# Surrogate-model predictions for materials that may not exist (not calculations)

When trigonal LaNdSnSe [P31m] is calculated with ML-r2SCAN+rVV10, the E_f is -1.58 eV atom⁻¹.